Machine-learning estimates, not calculations

Within estimated HSE06, one Si atom in place of a host Ga atom and a vacancy left by a missing N atom side by side in wurtzite GaN is found to have a complex binding energy for total charge +1 of -0.27 eV.

Within ML-estimated HSE06, interstitial silicon beside an extra, interstitial fluorine atom in Si-I is found to have a binding energy (positive if they attract) (between neutral defects) of 2.1 eV.

C on O's site next to Cu on Zr's site in HfZrO4 (Pc) (an ordered alloy) was studied in ML-predicted HSE06, where its binding energy at E_F = the conduction band's bottom equals -0.69 eV.

Within ML-HSE06, the P_Se-Si_W pair in 2H-WSe2 is found to have a binding energy (positive if they attract) (Fermi level at the valence band's top) of 0.2 eV.